Surrogate-model predictions

ML-estimated r2SCAN+rVV10 predicts that Ni(001) in contact with B-terminated CuAl2-type Ta2B(001) (remark: this method has passed no lab check, and failed one on pairs that react) has a reversible work per unit area to separate the interface into two free surfaces of 4.9 J m-2. ML-estimated r2SCAN+rVV10 gives a ScAl3(110)/Ta3B2(100) junction a work per unit area to separate the interface into two free surfaces of 3.6 J m-2. ML-estimated r2SCAN+rVV10 gives a HfSi2(010)/Li(110) junction a work per unit area to separate the interface into two free surfaces of 2.4 J m-2. ML-estimated r2SCAN+rVV10 gives Ca(001) in contact with Si3N4(0001) (β-silicon nitride type) (remark: this method failed its lab check) a reversible work per unit area to separate the interface into two free surfaces of 2.2 J m-2. ML-estimated r2SCAN+rVV10 predicts that P42/mnm V8N(100) on Im-3m Cs(110) has a work per unit area to separate the interface into two free surfaces of 0.8 J m-2. ML-estimated r2SCAN+rVV10 gives a Lu2Si2O7(110)/SnS2(0001) junction a work per unit area to separate the interface into two free surfaces of 0.2 J m-2. ML-estimated r2SCAN+rVV10 predicts that P4mm BaTiO3(100) on I-4 ZnGa2Te4(100) has a work per unit area to separate the interface into two free surfaces of 0.4 J m-2. ML-estimated r2SCAN+rVV10 gives Fm-3m Au(110) on P-3m1 CaCd2Sb2(01-11) (remark: this method failed a lab check: work of separation) a work per unit area to separate the interface into two free surfaces of 1.5 J m-2. ML-estimated r2SCAN+rVV10 predicts that a ScSe(100)/Zr5Te4(110) junction has a work per unit area to separate the interface into two free surfaces of 0.9 J m-2. ML-estimated r2SCAN+rVV10 gives Pnma Ru2Si(001) on Pnma ZrPtGe(001) a work per unit area to separate the interface into two free surfaces of 3.8 J m-2. ML-estimated r2SCAN+rVV10 predicts that an Y2Ti2O7(110)/TiCoSb(110) junction has a work per unit area to separate the interface into two free surfaces of 1.3 J m-2. ML-estimated r2SCAN+rVV10 predicts that P4/mmm MnPt(110) on P2/c ZnWO4(110) (remark: this method failed a lab check: work of separation) has a work per unit area to separate the interface into two free surfaces of 1.5 J m-2.